Task: estimate the ML-r²SCAN+rVV10 with HSE06 band edges result for Immm RbO(011) on Pnnm RuP2(010), fit 2.
Answer: hole barrier from RbO into RuP2 0.26 eV

Task: estimate the ML-r²SCAN+rVV10 result for Pd(111) on top of Zr-terminated Zr2SnC(0001) (remark: this method failed a lab check).
Answer: separation work 5.37 J m-2

Q: What does ML-DFT-r2SCAN give for Ni3Bi2S2 in I213?
A: The estimated band-gap energy is 0.00 eV.

Task: estimate the ML-DFT-r2SCAN result for Be4LaO5 in I4/m.
Answer: B0 177 GPa

Q: What does ML-r²SCAN+rVV10 give for Na3YCl6 in C2?
A: The effective hole mass is 4.6 mₑ.

Task: estimate the ML-r²SCAN+U result for Cd3V2O6 in P-1.
Answer: B0 124 GPa

Q: What does ML-r²SCAN and r²SCAN+rVV10 give for C4H11NO3S in P21/c?
A: The ε_inf is 2.39.

Q: What does ML-r²SCAN+rVV10 give for the (11-20) surface of KAcTeSe in R3m?
A: The E_surf is 0.63 J m-2.

Task: estimate the ML-r²SCAN+rVV10 with HSE06 band edges result for P42/mnm MgF2(100) on C2/m Sc2Si2O7(110).
Answer: hole barrier from MgF2 into Sc2Si2O7 -2.60 eV

Task: estimate the ML-DFT-r2SCAN result for the (011) surface of Mg4NiMn3O8 in C222.
Answer: valence band maximum below the vacuum level 3.61 eV

Q: What does ML-DFT-r2SCAN give for amorphous Si62Ti20Sr18 oxynitride with 9% N (remark: a learned potential made the glass)?
A: The estimated bandgap with tail states is 2.73 eV.

Q: What does ML-DFT-r2SCAN give for W2B on c-BN(001)?
A: The interfacial energy is 4.54 J m-2.

Q: What does ML-DFT-HSE06 give for LiSrCaGeN3 in C2/m?
A: The estimated band-gap energy is 3.49 eV.

Task: estimate the ML-DFT-r2SCAN result for SrCaPd2As2 in P-3m1.
Answer: estimated band-gap energy 0.00 eV

Task: estimate the ML-DFT-r2SCAN result for NiPt2Al6 in P4/ncc.
Answer: B0 138 GPa

Task: estimate the ML-r²SCAN with HSE06 band edges result for a Fe3Si/Si(111) Schottky junction, with La segregated at the interface (remark: this method failed a lab check).
Answer: electron injection barrier 0.25 eV

Q: What does ML-DFT-r2SCAN give for lithium aluminum selenide (LiAlSe2) in Pna21 (300 K)?
A: The phonon thermal conductivity of the isotopically pure crystal is 9.5 W/(m·K).

Q: What does ML-r²SCAN+rVV10 give for hexagonal Mg(0001) covered by cubic Gd3Ga5O12(110) (remark: this method failed a lab check)?
A: The ideal work of separation (W_sep) is 2.03 J m-2.

Q: What does ML-r²SCAN+rVV10 give for amorphous Ga–Si–H (8 at.% Ga, 81 at.% Si and 11 at.% H, 2.114 g/cc) (remark: a learned potential made the glass)?
A: The Young's modulus is 94 GPa.

Task: estimate the ML-r²SCAN with HSE06 band edges result for an ErH2/Ge(111) Schottky junction (remark: this method failed a lab check; 4f levels left out).
Answer: electron injection barrier 0.39 eV

Task: estimate the ML-DFT-r2SCAN result for V3Pd2 in Pcca.
Answer: estimated band-gap energy 0.00 eV

Task: estimate the ML-DFT-r2SCAN result for a neutral missing La atom (VLa) in LaMg6Ge2 in C2/m (under lanthanum-rich conditions).
Answer: E_form 2.84 eV

Q: What does ML-DFT-r2SCAN give for Y3Ru4Zn4 in Immm?
A: The ΔHf is -0.28 eV/atom.

Task: estimate the ML model of a dielectric-dependent hybrid + spin-orbit coupling result for β-AlScO3/β-Al0.25Ga1.75O3 on β-Al1.5Ga0.5O3(001) (remark: this method failed a lab check).
Answer: electron barrier from β-AlScO3 into β-Al0.25Ga1.75O3 -1.56 eV

Task: estimate the ML-r²SCAN with HSE06's shift result for amorphous Zr70Ba30 oxide (remark: a learned potential made the glass; this method failed a lab check).
Answer: estimated Tauc bandgap Eg 5.23 eV

Task: estimate the ML-DFT-r2SCAN result for V5Si3 on ZnO(0001).
Answer: interfacial energy 0.33 J m-2

Q: What does ML-r²SCAN with HSE06 band edges give for a missing O atom (VO) in Hg4SiO4 in P42/mmc (remark: further charges may be stable)?
A: The E(+/0) - E_VBM is 0.69 eV.

Task: estimate the ML-r²SCAN with HSE06's shift result for amorphous Te–Se (54 at.% Te and 46 at.% Se) (remark: a learned potential made the glass; this method failed a lab check).
Answer: estimated Tauc bandgap Eg 0.66 eV

Q: What does ML-DFT-HSE06 give for amorphous Si–Te–S (59 at.% Si, 6 at.% Te and 35 at.% S) (remark: a learned potential made the glass)?
A: The estimated bandgap energy with band tails omitted is 2.25 eV.

Task: estimate the ML-DFT-r2SCAN result for PdInSn3 in C2/m.
Answer: ρ(300 K) 32.0 uOhm cm

Q: What does ML-r²SCAN with HSE06 band edges give for interstitial N in Zn4P6N12S in I-43m (remark: further charges may be stable)?
A: The E(+/0) - E_VBM is 1.82 eV.

Q: What does ML-r²SCAN+rVV10 give for Li7CI12 in R3?
A: The B0 is 14.8 GPa.